Surrogate-model predictions

{"compound": "Cmcm Pd3S(001) on Pm-3m Cu3Au(100)", "method": "ML-estimated r2SCAN+rVV10", "W_sep [J/m^2]": 2.85}